Figure 3. Structure of Pr2MgS4, whose ML-estimated direct band gap is 1.05 electron-volts.
Figure 3. Structure of PrZn3As3, whose ML-estimated direct band gap is 0.73 electron-volts.